# Values estimated by a neural network for possibly hypothetical materials (not simulated directly)

Task: estimate the ML-r2SCAN result for a-SiO₂/a-HfO₂ (oxide layer: 75% Ta + 25% Ce) (remark: a learned potential made the glass; this method failed a lab check; the HfO2 is largely crystalline).
Answer: change in threshold voltage -0.384 V

Task: estimate the ML-r2SCAN result for a-SiO₂/a-HfO₂ (oxide layer: 50% Eu + 50% Ho) (remark: a learned potential made the glass; this method failed a lab check; the HfO2 is largely crystalline).
Answer: change in threshold voltage -0.395 V